# Learned estimates of DFT results for known or invented materials (not first-principles results)

## HfZrSe6 in bilayer form
ML-r2SCAN+rVV10 results
remark: this method failed a lab check
separation work: 0.33 J/m2

## RbCSeO3F3 in bilayer form
ML-r2SCAN+rVV10 results
remark: this method failed a lab check
separation work: 0.16 J/m2

## PI3 in bilayer form
ML-r2SCAN+rVV10 results
remark: this method failed a lab check
separation work: 0.20 J/m2

## CuC2NH2Br in bilayer form
ML-r2SCAN+rVV10 results
remark: this method failed a lab check
separation work: 0.27 J/m2

## MoCoTeO6 in bilayer form
ML-r2SCAN+rVV10 results
remark: this method failed a lab check
separation work: 0.54 J/m2

## GaOI in bilayer form
ML-r2SCAN+rVV10 results
remark: this method failed a lab check
separation work: 0.23 J/m2

## CoCl2 in bilayer form
ML-r2SCAN+rVV10 results
remark: this method failed a lab check
separation work: 0.21 J/m2

## CoO(OH) in bilayer form
ML-r2SCAN+rVV10 results
remark: this method failed a lab check
separation work: 0.88 J/m2

## PdSeO3 in bilayer form
ML-r2SCAN+rVV10 results
remark: this method failed a lab check
separation work: 0.41 J/m2

## Cd(OH)2 in bilayer form
ML-r2SCAN+rVV10 results
remark: this method failed a lab check
separation work: 0.55 J/m2

## TaCoSe4 in bilayer form
ML-r2SCAN+rVV10 results
remark: this method failed a lab check
separation work: 0.34 J/m2

## bilayer SeBi2S4
ML-r2SCAN+rVV10 results
remark: this method failed a lab check
separation work: 0.35 J/m2

## HfTe2I2 in bilayer form
ML-r2SCAN+rVV10 results
remark: this method failed a lab check
separation work: 0.24 J/m2

## VSe2Br2 in bilayer form
ML-r2SCAN+rVV10 results
remark: this method failed a lab check
separation work: 0.23 J/m2

## Ca3Fe2O5Br2 in bilayer form
ML-r2SCAN+rVV10 results
remark: this method failed a lab check
separation work: 0.30 J/m2

## NbOsS4 in bilayer form
ML-r2SCAN+rVV10 results
remark: this method failed a lab check
separation work: 0.37 J/m2

## Nb2S3 in bilayer form
ML-r2SCAN+rVV10 results
remark: this method failed a lab check
separation work: 0.38 J/m2

## 2L 1T-Nb2CS2
ML-r2SCAN+rVV10 results
remark: this method failed a lab check
separation work: 0.39 J/m2

## Co2SbSe2 in bilayer form
ML-r2SCAN+rVV10 results
remark: this method failed a lab check
separation work: 0.54 J/m2

## bilayer WAg2S4
ML-r2SCAN+rVV10 results
remark: this method failed a lab check
separation work: 0.24 J/m2

## bilayer La2I5
ML-r2SCAN+rVV10 results
remark: this method failed a lab check
separation work: 0.22 J/m2

## bilayer ThCl3
ML-r2SCAN+rVV10 results
remark: this method failed a lab check
separation work: 0.24 J/m2

## ThLaTe6 in bilayer form
ML-r2SCAN+rVV10 results
remark: this method failed a lab check
separation work: 0.36 J/m2

## Hf5P2Te4 in bilayer form
ML-r2SCAN+rVV10 results
remark: this method failed a lab check
separation work: 0.38 J/m2

## SnTe in bilayer form
ML-r2SCAN+rVV10 results
remark: this method failed a lab check
separation work: 0.39 J/m2

## bilayer SrBi2S4
ML-r2SCAN+rVV10 results
remark: this method failed a lab check
separation work: 0.31 J/m2

## AgRuSO3F3 in bilayer form
ML-r2SCAN+rVV10 results
remark: this method failed a lab check
separation work: 0.32 J/m2

## PbBi2S4 in bilayer form
ML-r2SCAN+rVV10 results
remark: this method failed a lab check
separation work: 0.28 J/m2

## FeCoTe4 in bilayer form
ML-r2SCAN+rVV10 results
remark: this method failed a lab check
separation work: 0.57 J/m2

## FeCl2 in bilayer form
ML-r2SCAN+rVV10 results
remark: this method failed a lab check
separation work: 0.21 J/m2

## Nb3SiTe6 in bilayer form
ML-r2SCAN+rVV10 results
remark: this method failed a lab check
separation work: 0.36 J/m2

## bilayer AuI
ML-r2SCAN+rVV10 results
remark: this method failed a lab check
separation work: 0.26 J/m2